H14C15SN4 [P1] (temperature: 300) was studied in ML-r2SCAN+rVV10, where its directionally averaged lattice thermal conductivity κl at 300 K for a monoisotopic composition (Peierls–Boltzmann equation, r2SCAN) equals 1.56 W m⁻¹ K⁻¹.
Within ML-r2SCAN+U, HfRuMoO6 [P42nm] is found to have a modulus of elasticity in shear of 92 GPa.
Within ML-r2SCAN+rVV10, Zr3GeO8(001) [I-42m] with an InSe(0001) [R3m] overlayer (remark: this method failed a lab check) is found to have an ideal work of separation of 0.30 J m⁻².
Rb2Na2HfSeS3 [P1] was studied in ML-r2SCAN+rVV10, where its E_form equals -1.55 eV atom⁻¹.